Approximate values: calculated results with some random noise added.

With exchange and correlation described by approximate r²SCAN, the transition level above valence band (+3/+2) for P on Si's site next to interstitial C in 4H-SiC (P63mc) is -0.11 eV.
The value we adopt for the approximate r2SCAN+rVV10 work of separation of TaC(100) (Fm-3m) on Ti2GaN(0001) (P6_3/mmc) is about 3.97 J/m².
For the O_i-H_i complex in α-Al2O3 (remark: the host may rearrange around H_i–O_i(-3)), the binding energy (positive if they attract) (Fermi level at the conduction band's bottom) at the approximate HSE06 level of theory is about -0.42 eV.
Applied to an YCuO2(10-10) (P6_3/mmc)/MgSe(100) (Fm-3m) stack, approximate r2SCAN+rVV10 with HSE06 band edges gives the valence offset (film less substrate) as -1.17 eV.
The approximate r2SCAN+rVV10 with HSE06 band edges value of the hole barrier from the lower sheet into the upper for PtTe2 on Mo0.5W0.5Se2 (remark: this method failed a lab check: barrier for holes) is about -1.30 eV.
The table lists the approximate r2SCAN+rVV10 with HSE06 band edges conduction offset (film less substrate) for a RbPrSe2(0001) (R-3m)/Bi2O2Se(101) (I4/mmm) stack (remark: 4f levels left out) as 3.41 eV.
We report the approximate r2SCAN+rVV10 with HSE06 band edges valence offset (film less substrate) for Ia-3 Gd2O3(110) on Fm-3m PbS(100) (remark: 4f levels left out) as -2.41 eV.
The approximate r2SCAN+rVV10 with HSE06 band edges conduction offset (film less substrate) for a Rb2S(110) (Fm-3m)/ZrSe3(001) (P2_1/m) stack is about 2.14 eV.
In approximate r²SCAN, the unrelaxed work of separation associated with crystalline HfSc on a-Al2O3, interfacial oxygen 7 nm⁻² (remark: a learned potential made the glass) is 2.82 J/m².
The approximate r2SCAN+rVV10 with HSE06 band edges valence offset (film less substrate) for a GeO2(110) (P4_2/mnm)/C(110) (Fd-3m) stack is -1.16 eV.
The entry for K diffusing interstitially in GaN (P6_3mc, wurtzite, singly positive) records the approximate r²SCAN upper bound on the migration barrier (in all three dimensions) as about 2.0 eV.
The table lists the approximate HSE06 transition level below conduction band (0/-1) for the Y_Zr-Ge_Zr complex in m-O2Zr as about 3.67 eV.
The binding energy (positive if they attract) (between neutral defects) obtained with approximate HSE06 for the Sn_Zn-Al_Zn complex in wurtzite OZn is 0.17 eV.
Q: What is the approximate HSE06 binding energy (positive if they attract) (between neutral defects) for the H_i-Nb_W complex in 2H-Se2W? A: 2.23 eV.
For reference, the approximate PBE0 transition level above valence band (0/-1) for the Si_Al-Hf_Al complex in theta-Al2O3 is about 7.0 eV.
The segregation energy (from the interior of In0.5Ga0.5As) that approximate r²SCAN assigns to the chlorine interstitial at the interface between In0.5Al0.5As and the In0.5Ga0.5As(001) substrate (1.44 × 10¹⁴ atoms per square centimeter) is -0.23 eV.
The approximate HSE06 + SOC prediction for the electron barrier from the first layer into the second of the In0.875Al0.125As/InP heterojunction (substrate: InAs0.0625P0.9375(001)) is 0.5 eV.
For the Mg_Ti-Al_Ti complex in rutile O2Ti (P4_2/mnm) (remark: sensitive to the host's soft mode), the binding energy (positive if they attract) (between neutral defects) at the approximate HSE06 level of theory is about 0.5 eV.
